Estimates, from a fitted model

Columns: ML-estimated band gap [eV]; ML-estimated melting point [K]
Al0.12In0.88As = 0.66 1188
La5As3Se3 = 0.93 2039
MoTe1.84Ba0.16 = 0.08 1438
Ba3Ta2CuO9 = 2.76 2152
Zn1.97Cu0.03O = 1.95 1171
Gd7H11O5 = 2.95 1597
YbCr0.2V1.8BiO8 = 2.57 1574
CdO0.96F0.04 = 2.60 1598
Ag2In2Mn3Rb2S8 = 2.16 1188
CaFe2Se4 = 0.58 1142
Ga0.84Sb1.16S0.3 = 0.62 872
BeTe0.4Se0.6 (F-43m) = 3.14 1940
Ti0.05Zr0.95O2 = 4.66 2526
Zn0.99Al0.01S (F-43m) = 3.67 1923
Ge2S = 1.03 864
YCu0.96Ba0.04OSe = 2.62 1761
FeGeS = 0.42 1176
GaAs0.95O0.05 = 1.24 1399
KGa0.7Bi0.3O2 (Pna2_1) = 3.42 1273
K3NaGe3Se8 = 2.29 800
Ca0.08Sr0.92B6 = 1.35 2632
S4Se4Te2Y6Zn = 1.70 1650
Zn0.2Mn0.8Ga2Se4 = 2.51 1265
Nd2S4Zn = 2.61 1639